# Neural-network predictions for real and hypothetical materials (not first-principles results)

Ti₂GaN(10-10) (P6₃/mmc)/WS₂(0001) (P6₃/mmc) interface
functional: ML-r²SCAN+rVV10 with HSE06 band edges
remark: this method failed a lab check
barrier height Φ_Bn: 0.40 eV

Mo₂N(001) (I4₁/amd)/BaCu₂O₂(112) (I4₁/amd) interface
functional: ML-r²SCAN+rVV10 with HSE06 band edges
remark: this method failed a lab check
barrier height Φ_Bn: 0.63 eV

Yb(111) (Fm-3m)/Ca₅P₃O₁₂F(0001) (P6₃/m) interface
functional: ML-r²SCAN+rVV10 with HSE06 band edges
remark: this method failed a lab check
barrier height Φ_Bn: 1.67 eV

FePt(001) (P4/mmm)/CaO₂(001) (I4/mmm) interface
functional: ML-r²SCAN+rVV10 with HSE06 band edges
remark: this method failed a lab check
barrier height Φ_Bn: 3.77 eV

TiN(100) (Fm-3m)/SrTiO₃(110) (Pm-3m) interface
functional: ML-r²SCAN+rVV10 with HSE06 band edges
remark: this method failed a lab check
barrier height Φ_Bn: 0.08 eV

Nb₃B₄(101) (Immm)/SmSF(001) (P4/nmm) interface
functional: ML-r²SCAN+rVV10 with HSE06 band edges
remark: this method failed a lab check; 4f levels left out
barrier height Φ_Bn: -0.16 eV

LaB₆(111) (Pm-3m)/BaMg₂P₂(0001) (P-3m1) interface
functional: ML-r²SCAN+rVV10 with HSE06 band edges
remark: this method failed a lab check
barrier height Φ_Bn: 0.45 eV

TiIr₃(110) (Pm-3m)/BiInO₃(100) (Pna2₁) interface
functional: ML-r²SCAN+rVV10 with HSE06 band edges
remark: this method failed a lab check
barrier height Φ_Bn: 1.84 eV